Estimates for ideal, clean interfaces

With ML-predicted r2SCAN+rVV10, we obtain for CdSnP₂(110) (I4̄2d) covered by SiO₂(011̄1) (P3₂21) a work per unit area to separate the interface into two free surfaces of 0.93 J m⁻².
With ML-predicted r2SCAN+rVV10, we obtain for LaPd₃(110) (Pm3̄m) covered by Mo₂N(001) (I4₁/amd) a work per unit area to separate the interface into two free surfaces of 2.98 J m⁻².
Calculations on V₃Sb(111) (Pm3̄n) covered by Tb(0001) (P6₃/mmc) with ML-predicted r2SCAN+rVV10 yield a work per unit area to separate the interface into two free surfaces of 3.37 J m⁻².
Calculations on P6/mmm NbB2(0001) on P-3m1 HfS2(0001) with ML-predicted r2SCAN+rVV10 (remark: this method failed a lab check: work of separation) yield a work per unit area to separate the interface into two free surfaces of 2.12 J m⁻².
Calculations on HoTl(100) (Pm3̄m) covered by LiGa(111) (Fd3̄m) with ML-predicted r2SCAN+rVV10 yield a work per unit area to separate the interface into two free surfaces of 1.76 J m⁻².
With ML-predicted r2SCAN+rVV10, we obtain for Pnma SrRuO3(010) on P-421m BaTe3(001) (remark: this method failed a lab check: work of separation) a work per unit area to separate the interface into two free surfaces of 0.78 J m⁻².
Calculations on Li₂Te(110) (Fm3̄m) covered by Nb₂B₃(010) (Cmcm) with ML-predicted r2SCAN+rVV10 (remark: this method failed a lab check: work of separation) yield a work per unit area to separate the interface into two free surfaces of 1.15 J m⁻².
With ML-predicted r2SCAN+rVV10, we obtain for P6/mmm TiB2(10-12) on Im-3m Ir3Ge7(110) a work per unit area to separate the interface into two free surfaces of 3.44 J m⁻².